1. R-3m Bi2Se3(0001) on Pnnm FeSe2(010): ML-r2SCAN+rVV10 with HSE06 band edges band offset VBM(Bi2Se3) − VBM(FeSe2) -0.4 eV
2. amorphous Sn47Zn26In18Hf9 oxide: ML-r2SCAN (remark: a learned potential made the glass) static relative permittivity 16
3. ScPd7 [Fm-3m, cubic]: ML-r2SCAN shear modulus G 53 GPa
4. Ge0.9375Sn0.0625/Si0.25Ge0.75 on Ge(001): ML-HSE06 + spin-orbit coupling (remark: this method failed a lab check) band offset CBM(Si0.25Ge0.75) − CBM(Ge0.9375Sn0.0625) 0.0 eV
5. RuAl(110) on TiO2-ended BaTiO3(001) (cubic perovskite structure): ML-r2SCAN+rVV10 with HSE06 band edges E_c − E_F at the interface 0.1 eV
6. TaPd4 [I4/m, tetragonal]: ML-PBEsol ΔH_f -0.4 eV per atom
7. film of osmium(0001) on fluorite-type nickel disilicide (110): ML-r2SCAN+rVV10 (remark: this method failed a lab check) work of separation 4.4 J m⁻²
8. Zr2Ni(101)/cobalt disilicide (110), lattice match 2: ML-r2SCAN+rVV10 (remark: this method failed a lab check) work of separation 4.1 J m⁻²
9. amorphous Sb50Se31Lu19: ML-r2SCAN+rVV10 (remark: a learned potential made the glass) modulus of elasticity in tension 36 GPa
10. CdUF6 [Fm-3m, cubic]: ML-r2SCAN+U average electron effective mass 7 m₀
11. Y2NiGe4Pd [Pmc21, orthorhombic]: ML-PBEsol bulk resistivity at room temperature 30 μΩ cm
12. YIr/InAlP2(110): ML-r2SCAN with HSE06 band edges (remark: this method failed a lab check) E_c − E_F at the interface 0.9 eV